Surrogate-model predictions

1. monoclinic HfO2 [P21/c], Si on Hf's site next to interstitial Li: ML-estimated HSE06 hybrid DFT complex binding energy (neutral pair from neutral constituents, positive means attraction) 1.8 eV
2. 4H-silicon carbide, F–C defect pair (F(C)–C(i)): estimated HSE06 hybrid DFT complex binding energy (neutral pair from neutral constituents, positive means attraction) 4.99 eV
3. zinc oxide, La–H defect pair (La(Zn)–H(i)): surrogate HSE06 hybrid DFT complex binding energy ((La(Zn)–H(i)) (q = 0) from La(Zn) (q = +1) + H(i) (q = +1) + 2 e⁻, positive means attraction) -0.22 eV
4. α-SnO [P4/nmm], Ge on Sn's site next to Zn on Sn's site: surrogate HSE06 hybrid DFT complex binding energy ((Ge(Sn)–Zn(Sn)) (q = -1) from Ge(Sn) (q = 0) + Zn(Sn) (q = -1), positive means attraction) 0.04 eV
5. 2H-MoS2 [P63/mmc], Mg on Mo's site next to W on Mo's site: surrogate HSE06 hybrid DFT complex binding energy ((Mg(Mo)–W(Mo)) (q = 0) from Mg(Mo) (q = 0) + W(Mo) (q = 0), positive means attraction) 0.03 eV
6. aluminum nitride, Lu–Ti defect pair (Lu(Al)–Ti(Al)): surrogate HSE06 hybrid DFT complex binding energy ((Lu(Al)–Ti(Al)) (q = 0) from Lu(Al) (q = 0) + Ti(Al) (q = 0), positive means attraction) 0.15 eV
7. rutile titanium dioxide [P42/mnm], F–P defect pair (F(O)–P(Ti)): ML-HSE06 hybrid DFT complex binding energy ((F(O)–P(Ti)) (q = -1) from F(O) (q = 0) + P(Ti) (q = -1), positive means attraction) 0.1 eV
8. HfZrO4 [Pc], Li on Hf's site next to W on Hf's site, an ordered alloy: ML-HSE06 hybrid DFT complex binding energy (neutral pair from neutral constituents, positive means attraction) 4.63 eV
9. indium phosphide, Cl–Li defect pair (Cl(P)–Li(i)): surrogate HSE06 hybrid DFT complex binding energy ((Cl(P)–Li(i)) (q = +3) from Cl(P) (q = +2) + Li(i) (q = +1), positive means attraction) -0.69 eV
10. tetragonal strontium titanate [I4/mcm], Ag–Mg defect pair (Ag(Sr)–Mg(Ti)): ML-estimated HSE06 hybrid DFT complex binding energy (neutral pair from neutral constituents, positive means attraction) 0.51 eV
11. beta-gallium oxide [C2/m], Ti–Cr defect pair (Ti(Ga)–Cr(i)): ML-HSE06 hybrid DFT complex binding energy ((Ti(Ga)–Cr(i)) (q = 0) from Ti(Ga) (q = 0) + Cr(i) (q = 0), positive means attraction) 0.12 eV
12. gallium arsenide, As–vacancy defect pair (As(Ga)–Vac(As)): ML-HSE06 hybrid DFT complex binding energy (Fermi energy at the conduction band edge, positive means attraction) 1.39 eV
13. sapphire (alumina), W–Cu defect pair (W(Al)–Cu(i)): estimated HSE06 hybrid DFT complex binding energy (neutral pair from neutral constituents, positive means attraction) 2.65 eV
14. zinc-blende ZnS [F-43m], Ge–Mo defect pair (Ge(Zn)–Mo(Zn)): ML-estimated HSE06 hybrid DFT complex binding energy ((Ge(Zn)–Mo(Zn)) (q = +3) from Ge(Zn) (q = +2) + Mo(Zn) (q = +1), positive means attraction) -0.68 eV
15. zinc-blende SiGe, Au–Cr defect pair (Au(Ge)–Cr(i)), compositionally ordered alloy: surrogate HSE06 hybrid DFT complex binding energy ((Au(Ge)–Cr(i)) (q = +1) from Au(Ge) (q = 0) + Cr(i) (q = +1), positive means attraction) 1.25 eV
16. gallium nitride, Cu–In defect pair (Cu(Ga)–In(Ga)): ML-HSE06 hybrid DFT complex binding energy ((Cu(Ga)–In(Ga)) (q = -1) from Cu(Ga) (q = -1) + In(Ga) (q = 0), positive means attraction) 0.03 eV
17. h-boron nitride, Mg–Sc defect pair (Mg(B)–Sc(B)): ML-estimated HSE06 hybrid DFT complex binding energy (Fermi energy at mid-gap, positive means attraction) 0.4 eV
18. ceria (CeO2) [Fm-3m], P–Ti defect pair (P(O)–Ti(Ce)): ML-estimated HSE06 hybrid DFT complex binding energy ((P(O)–Ti(Ce)) (q = +3) from P(O) (q = +3) + Ti(Ce) (q = 0), positive means attraction) 1.97 eV
19. IGZO [P2/m], Ba–Mg defect pair (Ba(Zn)–Mg(In)), compositionally ordered alloy: estimated HSE06 hybrid DFT complex binding energy (Fermi energy at mid-gap, positive means attraction) 0.18 eV
20. silicon, Cu–Li defect pair (Cu(i)–Li(i)): ML-HSE06 hybrid DFT complex binding energy ((Cu(i)–Li(i)) (q = 0) from Cu(i) (q = 0) + Li(i) (q = +1) + e⁻, positive means attraction) 0.41 eV
21. gallium phosphide, K–Sc defect pair (K(Ga)–Sc(Ga)): ML-HSE06 hybrid DFT complex binding energy ((K(Ga)–Sc(Ga)) (q = 0) from K(Ga) (q = 0) + Sc(Ga) (q = 0), positive means attraction) 0.17 eV
22. monoclinic ZrO2 [P21/c], K on Zr's site next to Sr on Zr's site: surrogate HSE06 hybrid DFT complex binding energy (neutral pair from neutral constituents, positive means attraction) 1.57 eV
23. diamond-cubic Ge [Fd-3m], S on Ge's site next to Se on Ge's site: ML-predicted HSE06 hybrid DFT complex binding energy ((S(Ge)–Se(Ge)) (q = 0) from S(Ge) (q = 0) + Se(Ge) (q = +2) + 2 e⁻, positive means attraction) 1.87 eV
24. bixbyite In2O3 [Ia-3], Ca on In's site next to a vacancy of In: ML-HSE06 hybrid DFT complex binding energy ((Ca(In)–Vac(In)) (q = +2) from Ca(In) (q = 0) + Vac(In) (q = +2), positive means attraction) 1.39 eV